Fe₂O₅Te (No. 39) by ML-PBE0 (remark: without LO-TO splitting) => highest Γ-point phonon frequency 815 cm^-1
GaLiMgO₅Zn₂ (No. 4) by ML-r2SCAN (remark: without LO-TO splitting) => highest Γ-point phonon frequency 655 cm^-1
Al₂BrO₇Sc₃ (No. 160) by ML-r2SCAN (remark: without LO-TO splitting) => highest Γ-point phonon frequency 777 cm^-1
Al₂₄C₇GeNSi₇ (No. 194) by ML-r2SCAN (remark: without LO-TO splitting) => highest Γ-point phonon frequency 731 cm^-1
FeMg₂Ni₄O₁₆Sr₂ (No. 14) by ML-r²SCAN+U (remark: without LO-TO splitting) => highest Γ-point phonon frequency 836 cm^-1
BaMgP₂Zn (No. 36) by ML-r²SCAN+rVV10 (remark: without LO-TO splitting) => highest Γ-point phonon frequency 348 cm^-1
Li₂SO₄·H₂O (No. 4) by ML-r2SCAN (remark: without LO-TO splitting) => highest Γ-point phonon frequency 3700 cm^-1
Al₂B₂O₇Sr (No. 149) by ML-r2SCAN (remark: without LO-TO splitting) => highest Γ-point phonon frequency 1321 cm^-1
BaCa₂O₃ (No. 11) by ML-r2SCAN (remark: without LO-TO splitting) => highest Γ-point phonon frequency 478 cm^-1
Bi₇S₄₈Sb₂₄Ti (No. 8) by ML-r2SCAN (remark: without LO-TO splitting) => highest Γ-point phonon frequency 354 cm^-1
Ca₂CdO₄ (No. 141) by ML-r²SCAN+U (remark: without LO-TO splitting) => highest Γ-point phonon frequency 694 cm^-1
Cl₆CoKRb₂ (No. 71) by ML-r²SCAN+U+rVV10 (remark: without LO-TO splitting) => highest Γ-point phonon frequency 315 cm^-1
MnO₄Sb₂ (No. 135) by ML-r²SCAN+U (remark: without LO-TO splitting) => highest Γ-point phonon frequency 715 cm^-1
BiFeO₆Sr₂ (No. 87) by ML-PBEsol+U (remark: without LO-TO splitting) => highest Γ-point phonon frequency 657 cm^-1
SrCo2Ti2O7 (C2/m) by ML-r²SCAN+U (remark: without LO-TO splitting) => highest Γ-point phonon frequency 790 cm^-1
dysprosium(III) hydroxide (No. 176) by ML-r2SCAN (remark: without LO-TO splitting) => highest Γ-point phonon frequency 3775 cm^-1
In₄O₅Pb₂Se₅ (No. 85) by ML-r²SCAN+U (remark: without LO-TO splitting) => highest Γ-point phonon frequency 578 cm^-1
Ca₂K₂O₇Si₂ (No. 194) by ML-r2SCAN (remark: without LO-TO splitting) => highest Γ-point phonon frequency 1062 cm^-1
O₈Se₃Zn₂ (No. 15) by ML-r2SCAN (remark: without LO-TO splitting) => highest Γ-point phonon frequency 861 cm^-1
Fe2O(BO3) (P21/c) by ML-r²SCAN+U (remark: without LO-TO splitting) => highest Γ-point phonon frequency 1385 cm^-1
Au₂GeMnS₂Se₂ (No. 5) by ML-r²SCAN+rVV10 (remark: without LO-TO splitting) => highest Γ-point phonon frequency 366 cm^-1
Ca₃Gd₂O₁₁Pb₂Sr (No. 11) by ML-HSE06 (remark: without LO-TO splitting) => highest Γ-point phonon frequency 635 cm^-1
potassium manganese trifluoride (No. 127) by ML-r²SCAN+U (remark: without LO-TO splitting) => highest Γ-point phonon frequency 460 cm^-1
Bi₄Ca₂In (No. 111) by ML-r²SCAN+rVV10 (remark: without LO-TO splitting) => highest Γ-point phonon frequency 170 cm^-1
AsCl₇Cu (No. 74) by ML-r2SCAN (remark: without LO-TO splitting) => highest Γ-point phonon frequency 413 cm^-1
SnSe3 (R-3m) by ML-r2SCAN (remark: without LO-TO splitting) => highest Γ-point phonon frequency 237 cm^-1
BeF₂H₈N₂O₁₀ (No. 12) by ML-r²SCAN+rVV10 (remark: without LO-TO splitting) => highest Γ-point phonon frequency 3655 cm^-1
MgZn4O5 (I-4) by ML-PBEsol+U (remark: without LO-TO splitting) => highest Γ-point phonon frequency 539 cm^-1
Co2Zr9 (P21/c) by ML-r2SCAN (remark: without LO-TO splitting) => highest Γ-point phonon frequency 234 cm^-1
Cs₆F₂₆Hg₃Li₃Ti₂ (No. 4) by ML-r2SCAN (remark: without LO-TO splitting) => highest Γ-point phonon frequency 646 cm^-1
Ca2Mg(CO3)3 (C2) by ML-r2SCAN (remark: without LO-TO splitting) => highest Γ-point phonon frequency 1531 cm^-1
aluminium niobate (No. 60) by ML-r²SCANh (remark: without LO-TO splitting) => highest Γ-point phonon frequency 886 cm^-1